| Compound | Functional | Remark | Threshold shift [V] |
|---|---|---|---|
| stack with a mixed oxide of dysprosium (50%) and indium (50%) between amorphous SiO2 and amorphous HfO2 at a coverage of 10.9×10¹⁴ cations/cm² | ML-r2SCAN | a learned potential made the glass; this method failed a lab check; the HfO2 is largely crystalline | -0.249 |
| a-SiO2/(Dy,Ca)Ox/a-HfO2 (Dy:Ca = 50:50 in the interlayer) | ML-r2SCAN | a learned potential made the glass; this method failed a lab check; the HfO2 is largely crystalline | -0.668 |
| a-SiO2/(Al,Mg)Ox/a-HfO2 (Al:Mg = 50:50 in the interlayer) | ML-r2SCAN | a learned potential made the glass; this method failed a lab check; the HfO2 is largely crystalline | -0.129 |
| amorphous SiO2/HfO2 with an oxide layer of 75% U and 25% Eu | ML-r2SCAN | a learned potential made the glass; this method failed a lab check; the HfO2 is largely crystalline | -0.221 |
| a-SiO2/(Bi,Gd)Ox/a-HfO2 (Bi:Gd = 75:25 in the interlayer) | ML-r2SCAN | a learned potential made the glass; this method failed a lab check; the HfO2 is largely crystalline | -0.667 |
| amorphous SiO2/HfO2 with an oxide layer of 75% Sn and 25% Sr | ML-r2SCAN | a learned potential made the glass; this method failed a lab check; the HfO2 is largely crystalline | -0.348 |
| amorphous SiO2/HfO2 with a dipole layer of Mo oxide (10.9×10¹⁴ cations/cm²) | ML-r2SCAN | a learned potential made the glass; this method failed a lab check; the HfO2 is largely crystalline | -0.245 |
| amorphous SiO2/HfO2 with an oxide layer of 75% Tl and 25% Mg | ML-r2SCAN | a learned potential made the glass; this method failed a lab check; the HfO2 is largely crystalline | -1.049 |
| amorphous SiO2/HfO2 with an oxide layer of 75% Sn and 25% Dy | ML-r2SCAN | a learned potential made the glass; this method failed a lab check; the HfO2 is largely crystalline | -0.101 |
| amorphous SiO2/HfO2 with an oxide layer of 75% Sc and 25% Sn | ML-r2SCAN | a learned potential made the glass; this method failed a lab check; the HfO2 is largely crystalline | -0.148 |
| a-SiO2/(Mg,V)Ox/a-HfO2 (Mg:V = 75:25 in the interlayer) | ML-r2SCAN | a learned potential made the glass; this method failed a lab check; the HfO2 is largely crystalline | -0.272 |
| a-SiO2/(Al,Tm)Ox/a-HfO2 (Al:Tm = 50:50 in the interlayer) | ML-r2SCAN | a learned potential made the glass; this method failed a lab check; the HfO2 is largely crystalline | -0.090 |
| amorphous SiO2/HfO2 with a dipole layer of Y oxide (10.9×10¹⁴ cations/cm²) | ML-r2SCAN | a learned potential made the glass; this method failed a lab check; the HfO2 is largely crystalline | -0.389 |
| a-SiO2/(Be,Li)Ox/a-HfO2 (Be:Li = 50:50 in the interlayer) | ML-r2SCAN | a learned potential made the glass; this method failed a lab check; the HfO2 is largely crystalline | -0.450 |
| a-SiO2/(Dy,Ge)Ox/a-HfO2 (Dy:Ge = 75:25 in the interlayer) | ML-r2SCAN | a learned potential made the glass; this method failed a lab check; the HfO2 is largely crystalline | -0.312 |
| a-SiO2/(La,Tl)Ox/a-HfO2 (La:Tl = 50:50 in the interlayer) | ML-r2SCAN | a learned potential made the glass; this method failed a lab check; the HfO2 is largely crystalline | -0.916 |
| a-SiO2/(Lu,Y)Ox/a-HfO2 (Lu:Y = 50:50 in the interlayer) | ML-r2SCAN | a learned potential made the glass; this method failed a lab check; the HfO2 is largely crystalline | -0.312 |
| a-SiO2/(Mg,Rb)Ox/a-HfO2 (Mg:Rb = 50:50 in the interlayer) | ML-r2SCAN | a learned potential made the glass; this method failed a lab check; the HfO2 is largely crystalline | -1.282 |
| a-SiO2/(Yb,Lu)Ox/a-HfO2 (Yb:Lu = 75:25 in the interlayer) | ML-r2SCAN | a learned potential made the glass; this method failed a lab check; the HfO2 is largely crystalline | -0.262 |
| a-SiO2/(Rb,Sn)Ox/a-HfO2 (Rb:Sn = 75:25 in the interlayer) | ML-r2SCAN | a learned potential made the glass; this method failed a lab check; the HfO2 is largely crystalline | -1.622 |
| a-SiO2/(Eu,Pr)Ox/a-HfO2 (Eu:Pr = 75:25 in the interlayer) | ML-r2SCAN | a learned potential made the glass; this method failed a lab check; the HfO2 is largely crystalline | -0.457 |
| amorphous SiO2/HfO2 with an oxide layer of 50% Ac and 50% Zr | ML-r2SCAN | a learned potential made the glass; this method failed a lab check; the HfO2 is largely crystalline | -0.408 |
| amorphous SiO2/HfO2 with an oxide layer of Nb | ML-r2SCAN | a learned potential made the glass; this method failed a lab check; the HfO2 is largely crystalline | -0.238 |
| a-SiO2/(Ge,Pb)Ox/a-HfO2 (Ge:Pb = 75:25 in the interlayer) | ML-r2SCAN | a learned potential made the glass; this method failed a lab check; the HfO2 is largely crystalline | -0.412 |
| a-SiO2/(B,Sc)Ox/a-HfO2 (B:Sc = 75:25 in the interlayer) | ML-r2SCAN | a learned potential made the glass; this method failed a lab check; the HfO2 is largely crystalline | -0.187 |
| a-SiO2/(P,Sc)Ox/a-HfO2 (P:Sc = 50:50 in the interlayer) | ML-r2SCAN | a learned potential made the glass; this method failed a lab check; the HfO2 is largely crystalline | -0.279 |
| a-SiO2/(Ac,B)Ox/a-HfO2 (Ac:B = 75:25 in the interlayer) | ML-r2SCAN | a learned potential made the glass; this method failed a lab check; the HfO2 is largely crystalline | -0.541 |
| a-SiO2/(Ba,Sr)Ox/a-HfO2 (Ba:Sr = 75:25 in the interlayer) | ML-r2SCAN | a learned potential made the glass; this method failed a lab check; the HfO2 is largely crystalline | -1.325 |
| a-SiO2/(Li,Be)Ox/a-HfO2 (Li:Be = 75:25 in the interlayer) | ML-r2SCAN | a learned potential made the glass; this method failed a lab check; the HfO2 is largely crystalline | -0.677 |
| amorphous SiO2/HfO2 with an oxide layer of 75% Ag and 25% Po | ML-r2SCAN | a learned potential made the glass; this method failed a lab check; the HfO2 is largely crystalline | -0.921 |
| a-SiO2/(B,Mo)Ox/a-HfO2 (B:Mo = 75:25 in the interlayer) | ML-r2SCAN | a learned potential made the glass; this method failed a lab check; the HfO2 is largely crystalline | -0.197 |
| a-SiO2/(W,Li)Ox/a-HfO2 (W:Li = 75:25 in the interlayer) | ML-r2SCAN | a learned potential made the glass; this method failed a lab check; the HfO2 is largely crystalline | -0.494 |